| Crystal | Symmetry | Case | Functional | Remark | Result |
|---|---|---|---|---|---|
| magnesium manganese oxide MgMnO3 | P6_3/mmc | (10-14)-oriented surface | ML-r2SCAN+U | - | ionization potential 6.4 eV |
| Ti3Mo2Pt | P4/mmm | - | ML-r²SCAN | - | bulk modulus 189 GPa |
| copper magnesium tin telluride Cu2MgSnTe4 | I-42m | - | ML-r2SCAN+rVV10 | - | predicted band gap 0.3 eV |
| MgTe/Hg0.6875Mg0.3125Te on CdTe(001) | - | - | ML-HSE06 with spin–orbit coupling | this method failed a lab check | electron barrier from the first layer into the second -1.5 eV |
| Ti8Se92 glass | - | - | ML-r2SCAN+rVV10 | a learned potential made the glass | formation energy -0.1 eV/atom |
| interface between a-Hf0.8Y0.2O1.9 and GaN | - | - | ML-r2SCAN with hybrid band edges | a learned potential made the glass; this method failed a lab check | electron barrier 1.8 eV |
| MnScInAlO6(0001) surface | P31m | - | ML-PBEsol | - | ionization potential 5.5 eV |
| Nb-Be-Zn compound NbBeZn2 | F-43m | - | ML-r²SCAN | - | formation energy 0.0 eV per atom |